Surrogate-model predictions for known or invented materials (not simulated directly).

an ML model of a dielectric-dependent hybrid with spin–orbit coupling run on interface of AgSbO₃ with NaSbO₃, strained to LaGa₀.₂₅Sc₀.₇₅O₃ (001) (remark: this method failed a lab check) finished: valence-band edge of AgSbO₃ above that of NaSbO₃ = 1.2 eV
ML-r²SCAN run on HfTiGe2Pd4 (Fm-3m) finished: predicted VBM–CBM gap = 0.0 eV
ML-r²SCAN run on a-Fe-P-Si-Zr (22 at.% P, 13 at.% Si and 6 at.% Zr, balance Fe) (remark: a learned potential made the glass) finished: formation energy = -0.3 eV per atom
ML-HSE06 with spin–orbit coupling run on interface of Zn₀.₉₃₇₅Cd₀.₀₆₂₅S₀.₆₂₅Te₀.₃₇₅ with In₀.₃₇₅Ga₀.₆₂₅P, strained to GaP (110) (remark: this method failed a lab check) finished: valence-band edge of Zn₀.₉₃₇₅Cd₀.₀₆₂₅S₀.₆₂₅Te₀.₃₇₅ above that of In₀.₃₇₅Ga₀.₆₂₅P = 0.0 eV